Calculated results with some random noise added

{"compound": "corundum (Al2O3)", "system": "complex of Cl in place of one O atom and a N atom occupying an O site", "method": "approximate HSE06", "remark": "the host may rearrange around Cl_O–N_O(-2); at or just beyond a band edge in HSE06", "transition level above valence band (0/-2) [eV]": 7.97}